Estimates for ideal, clean interfaces

Within ML-predicted r2SCAN+rVV10, Ti₂C(110) on a Mo₃B₂(110) substrate is found to have a work of separation per unit area of 6.35 J/m².
Within ML-predicted r2SCAN+rVV10, Bi₂O₂Se(101) on a ScPO₄(100) substrate is found to have a work of separation per unit area of 0.43 J/m².
Within ML-predicted r2SCAN+rVV10, MoO₃(100) on a Sr₂PdO₃(001) substrate is found to have a work of separation per unit area of 0.84 J/m².
Within ML-predicted r2SCAN+rVV10, W₂B(101) on a ZnAs(010) substrate (remark: this method failed a lab check: work of separation) is found to have a work of separation per unit area of 2.93 J/m².
Nb₃Se₄(112̄0) on a BaTe₂(100) substrate was studied in ML-predicted r2SCAN+rVV10 (remark: this method failed a lab check: work of separation), where its work of separation per unit area equals 0.66 J/m².
Within ML-predicted r2SCAN+rVV10, Pt(111) on a SiS₂(010) substrate (remark: this method failed a lab check: work of separation) is found to have a work of separation per unit area of 0.72 J/m².
Within ML-predicted r2SCAN+rVV10, V₃Sb(100) on a SrF₂(111) substrate (remark: this method failed a lab check: work of separation) is found to have a work of separation per unit area of 0.83 J/m².
Within ML-predicted r2SCAN+rVV10, Au(100) on a Pd₄S(110) substrate is found to have a work of separation per unit area of 2.98 J/m².
Within ML-predicted r2SCAN+rVV10, HoMg(100) on a TiGa₃(112) substrate is found to have a work of separation per unit area of 2.69 J/m².
Nb(110) on a RuAl₂(111) substrate was studied in ML-predicted r2SCAN+rVV10 (remark: this method failed a lab check: work of separation), where its work of separation per unit area equals 3.14 J/m².
TaB₂(101̄1) on a Ra(110) substrate was studied in ML-predicted r2SCAN+rVV10, where its work of separation per unit area equals 1.64 J/m².
Within ML-predicted r2SCAN+rVV10, Fd-3m LaPt2(110) on Im-3m Ta(100) is found to have a work of separation per unit area of 3.91 J/m².
Mg₃Sb₂(101̄1) on a KErTe₂(101̄1) substrate was studied in ML-predicted r2SCAN+rVV10, where its work of separation per unit area equals 0.59 J/m².
Within ML-predicted r2SCAN+rVV10, P63/mmc Hf(0001) on R-3c LaCuO3(01-12) is found to have a work of separation per unit area of 8.95 J/m².
Within ML-predicted r2SCAN+rVV10, YbIn(110) on an Al₆Ge₅(101̄1) substrate (remark: this method failed a lab check: work of separation) is found to have a work of separation per unit area of 1.86 J/m².
HoTe(100) on a KLaTe₂(011̄2) substrate was studied in ML-predicted r2SCAN+rVV10 (remark: this method failed a lab check: work of separation), where its work of separation per unit area equals 0.46 J/m².